| Formula | Symmetry | Functional | Result |
|---|---|---|---|
| LiFeSeS | Pna2₁, No. 33 | ML-r2SCAN+rVV10 | estimated VBM–CBM gap 1.14 eV |
| Nb2Pd9Cu | P4/mmm | ML-r²SCAN | shear modulus G 83 GPa |
| ScIr on c-BN(110) | - | ML-r²SCAN | interfacial energy σ 2.94 J m-2 |
| Al₂MoCo₃ | P6₃/mmc, No. 194 | ML-r²SCAN | incompressibility 179 GPa |